Machine-learning estimates, not calculations

TbHg(110) (Pm-3m) on ThRh3(111) (Pm-3m) by surrogate r²SCAN+rVV10 -> work per unit area to separate the interface into two free surfaces 3.05 J/m²
NaF(100) (Fm-3m) on PrOBr(001) (P4/nmm) by surrogate r²SCAN+rVV10 -> work per unit area to separate the interface into two free surfaces 0.19 J/m²
Fm-3m HfN(100) on Pm-3m FeNi3(100) by surrogate r²SCAN+rVV10 -> work per unit area to separate the interface into two free surfaces 3.35 J/m²
Fe(110) (Im-3m) on SrCaGe(100) (Pnma) by surrogate r²SCAN+rVV10 (remark: this method failed a lab check: work of separation) -> work per unit area to separate the interface into two free surfaces 1.18 J/m²
Ti2GaC(0001) (P63/mmc) on ScNbO4(010) (P2/c) by surrogate r²SCAN+rVV10 (remark: this method failed a lab check: work of separation) -> work per unit area to separate the interface into two free surfaces 2.76 J/m²
AlSb(110) (F-43m) on MgCl2(0001) (P-3m1) by surrogate r²SCAN+rVV10 -> work per unit area to separate the interface into two free surfaces 0.14 J/m²
ScSe(100) (Fm-3m) on TaP(101) (I41md) by surrogate r²SCAN+rVV10 -> work per unit area to separate the interface into two free surfaces 2.2 J/m²
WO3(−101) with an Al3Sc(111) overlayer by surrogate r²SCAN+rVV10 (remark: this method failed a lab check: a work of adhesion's change between two substrates) -> reversible work per unit area to separate the interface into two free surfaces 1.43 J/m²
PbTe(110) (Fm-3m) on IrSb3(110) (Im-3) by surrogate r²SCAN+rVV10 -> work per unit area to separate the interface into two free surfaces 0.98 J/m²
ZrN(001) with a K(110) overlayer by surrogate r²SCAN+rVV10 (remark: this method has passed no lab check, and failed one on pairs that react) -> reversible work per unit area to separate the interface into two free surfaces 0.54 J/m²
ScRh3(111) (Pm-3m) on ScCl3(0001) (R-3) by surrogate r²SCAN+rVV10 (remark: this method failed a lab check: work of separation) -> work per unit area to separate the interface into two free surfaces 0.46 J/m²
LaMg2(110) (Fd-3m) on LaNi2(100) (Fd-3m) by surrogate r²SCAN+rVV10 -> work per unit area to separate the interface into two free surfaces 2.4 J/m²
MgF2(101) with a Cu(001) overlayer by surrogate r²SCAN+rVV10 (remark: this method failed a lab check: a work of adhesion's change between two substrates) -> reversible work per unit area to separate the interface into two free surfaces 0.49 J/m²
Mo(110) (Im-3m) on KMgF3(100) (Pm-3m) by surrogate r²SCAN+rVV10 (remark: this method failed a lab check: work of separation) -> work per unit area to separate the interface into two free surfaces 0.56 J/m²
Ca-terminated CaZrO3(010) with a La(111) overlayer by surrogate r²SCAN+rVV10 (remark: this method failed a lab check: a work of adhesion's change between two substrates) -> reversible work per unit area to separate the interface into two free surfaces 1.29 J/m²
Li2Se(111) (Fm-3m) on InP(111)A (F-43m) by surrogate r²SCAN+rVV10 -> work per unit area to separate the interface into two free surfaces 0.7 J/m²
P4/mmm TaRu(111) on P6/mmm LaGa2(10-11) by surrogate r²SCAN+rVV10 -> work per unit area to separate the interface into two free surfaces 3.32 J/m²
Ir(100) (Fm-3m) on Cu2CdSiTe4(001) (I-42m) by surrogate r²SCAN+rVV10 (remark: this method failed a lab check: work of separation) -> work per unit area to separate the interface into two free surfaces 2.73 J/m²
FePd(101) (P4/mmm) on Bi(0001) (R-3m) by surrogate r²SCAN+rVV10 -> work per unit area to separate the interface into two free surfaces 1.32 J/m²
Pm-3n V3Ge(111) on P63/mmc Hf(10-11) by surrogate r²SCAN+rVV10 -> work per unit area to separate the interface into two free surfaces 4.11 J/m²
PtCoO2(11-20) (R-3m) on YB2(10-10) (P6/mmm) by surrogate r²SCAN+rVV10 -> work per unit area to separate the interface into two free surfaces 3.48 J/m²
ZrRh3(110) (Pm-3m) on XeF4(10-2) (P21/c) by surrogate r²SCAN+rVV10 (remark: this method failed a lab check: work of separation) -> work per unit area to separate the interface into two free surfaces 6.74 J/m²
ZrH2(101) (I4/mmm) on NdMg2(110) (Fd-3m) by surrogate r²SCAN+rVV10 -> work per unit area to separate the interface into two free surfaces 1.71 J/m²
As(0001) (R-3m) on Ni3Sn4(100) (C2/m) by surrogate r²SCAN+rVV10 -> work per unit area to separate the interface into two free surfaces 1.44 J/m²